| Crystal | Space group | Theory | Remark | Result |
|---|---|---|---|---|
| amorphous Mg50Si40La10 oxynitride with 5% N | - | ML-DFT (r2SCAN) | a learned potential made the glass | formation energy -2.92 eV per atom |
| (100) cubic Ra2CuHgO4 surface | I2_13, cubic | ML-r2SCAN+rVV10 | - | ionisation energy 3.44 eV |
| triclinic Ga4Hg4Te3As3SeN | P-1, triclinic | ML-r2SCAN+rVV10 | - | estimated VBM–CBM gap 0.00 eV |
| triclinic Zr2CuAs | P1, triclinic | ML-DFT (r2SCAN) | - | estimated VBM–CBM gap 0.00 eV |
| trigonal Sb4O4TeSe | P-3m1, trigonal | ML-DFT (r2SCAN) | - | G 18.9 GPa |
| orthorhombic Zr3As2P | Immm, orthorhombic | ML-DFT (r2SCAN) | - | ΔEf -1.39 eV per atom |
| Yb3Ge5 in contact with CdSe(000-1) | - | ML-DFT (r2SCAN) | - | interfacial energy -0.63 J/m^2 |
| orthorhombic Si2O(BO3)2 | Pnn2, orthorhombic | ML-r2SCAN, without spin-orbit coupling, over all directions | - | conduction-band effective mass 0.66 m_e |
| (10-17) rhombohedral K4ZnAs2 surface | R-3m, rhombohedral | ML-r2SCAN+rVV10 | - | surface energy γ 0.29 J/m^2 |
| orthorhombic Ag2CaBr4 | Cmmm, orthorhombic | ML-r2SCAN+rVV10 | - | G 8.6 GPa |
| HfTe3(001)/hexagonal MoTe2(0001) interface | - | ML-r2SCAN+rVV10 with HSE06 band edges | this method failed a lab check | n-type Schottky barrier height 0.85 eV |
| CdS/In0.5Ga0.5As0.6875Sb0.3125, (001) orientation, at the in-plane lattice constant of GaSb | - | ML-HSE06 + SOC | this method failed a lab check | VBO (CdS relative to In0.5Ga0.5As0.6875Sb0.3125) -1.51 eV |
| orthorhombic MgZn2S3 | Cmc2_1, orthorhombic | ML-HSEsol | without LO-TO splitting | highest-frequency Γ mode without LO–TO splitting 364 cm^-1 |
| orthorhombic RuV2O5 | Pmn2_1, orthorhombic | ML-r2SCAN+U | - | estimated VBM–CBM gap 0.03 eV |
| ScCu on diamond(111) | - | ML-r2SCAN with HSE06 band edges | this method failed a lab check | n-type Schottky barrier height 4.10 eV |
| non-crystalline Sn–Ge–Te–Se (7 at.% Sn, 29 at.% Ge, 45 at.% Te and 19 at.% Se) | - | ML-r2SCAN with HSE06's shift | a learned potential made the glass; this method failed a lab check | estimated Tauc gap 0.54 eV |